Neural-network predictions for known or invented materials (not first-principles results)

Crystal, Theory, Remark, Formation energy E_f [eV/atom]
amorphous 69.7Ta₂O₅-13.8Y₂O₃-16.5ZrO₂ (mol%), ML-r2SCAN+rVV10, a learned potential made the glass, -3.20